Surrogate-model predictions

1. Co(0001) on HfSiO4(100) (zircon structure): estimated r2SCAN+rVV10 (remark: this method failed a lab check: a work of adhesion's change between two substrates) W$_{sep}$ 0.94 J m-2
2. cubic TiC(100) grown on η′-Cu$_6$Sn$_5$(110): estimated r2SCAN+rVV10 W$_{sep}$ 1.75 J m-2
3. P42/mnm RuO2(110) on Fm-3m Au(110): estimated r2SCAN+rVV10 W$_{sep}$ 1.41 J m-2
4. Fm-3m LaMg3(100) on Cmcm YSi(001): estimated r2SCAN+rVV10 W$_{sep}$ 1.87 J m-2
5. Pm-3n Mo3Ga(100) on F-43m BeSe(100): estimated r2SCAN+rVV10 (remark: this method failed a lab check: work of separation) W$_{sep}$ 2.3 J m-2
6. hexagonal Pd$_2$Ge(11-21) grown on cubic RuAl(100): estimated r2SCAN+rVV10 W$_{sep}$ 4.13 J m-2
7. I4/mcm Hf2Si(001) on P6/mmm HfB2(10-11): estimated r2SCAN+rVV10 W$_{sep}$ 4.63 J m-2
8. trigonal Ti$_2$O(0001) grown on cubic VN(100): estimated r2SCAN+rVV10 W$_{sep}$ 4.31 J m-2
9. trigonal HfSe$_2$(0001) grown on fluorite CaF$_2$(111): estimated r2SCAN+rVV10 W$_{sep}$ 0.31 J m-2
10. δ-UO$_3$(100) grown on tetragonal Ga$_2$Te$_5$(121): estimated r2SCAN+rVV10 W$_{sep}$ 0.58 J m-2
11. orthorhombic Y$_3$Ge$_5$(010) grown on tetragonal ZrO$_2$(001): estimated r2SCAN+rVV10 (remark: this method failed a lab check: work of separation) W$_{sep}$ 1.12 J m-2
12. WO$_3$(010) covered by TiN(001): estimated r2SCAN+rVV10 (remark: this method failed a lab check: a work of adhesion's change between two substrates) W$_{sep}$ 1.24 J m-2
13. Fd-3m MgAl2O4(110) on Pm-3m RbGeI3(110): estimated r2SCAN+rVV10 W$_{sep}$ 0.61 J m-2
14. orthorhombic Y$_3$Ge$_5$(001) grown on cubic ScSb(100): estimated r2SCAN+rVV10 W$_{sep}$ 1.22 J m-2
15. R-3m B6O(01-12) on P63mc AlN(11-20): estimated r2SCAN+rVV10 W$_{sep}$ 3.79 J m-2
16. P63/mmc PtSn(10-10) on Pnma GdScO3(100): estimated r2SCAN+rVV10 (remark: this method failed a lab check: work of separation) W$_{sep}$ 1.18 J m-2
17. monoclinic NbTe$_2$(20-1) grown on trigonal MgBr$_2$(0001): estimated r2SCAN+rVV10 (remark: this method failed a lab check: work of separation) W$_{sep}$ 0.24 J m-2
18. orthorhombic Ru$_5$Si$_3$(010) grown on marcasite-type NiSb$_2$(010): estimated r2SCAN+rVV10 W$_{sep}$ 3.06 J m-2
19. Im-3m Fe(110) on P6/mmm TaB2(10-11): estimated r2SCAN+rVV10 W$_{sep}$ 3.95 J m-2
20. fcc Al(110) grown on hexagonal TaSi$_2$(10-11): estimated r2SCAN+rVV10 W$_{sep}$ 2.38 J m-2
21. bcc W(100) grown on tetragonal Pr$_2$O$_2$Te(101): estimated r2SCAN+rVV10 (remark: this method failed a lab check: work of separation) W$_{sep}$ 1.78 J m-2
22. fcc Rh(111) grown on cubic KCl(100): estimated r2SCAN+rVV10 (remark: this method failed a lab check: work of separation) W$_{sep}$ 0.52 J m-2
23. Pm-3m LaCd(111) on Fm-3m Pd(111): estimated r2SCAN+rVV10 W$_{sep}$ 3.69 J m-2
24. rhombohedral HgIn(11-20) grown on rhombohedral Cs$_2$O(0001): estimated r2SCAN+rVV10 (remark: this method failed a lab check: work of separation) W$_{sep}$ 0.46 J m-2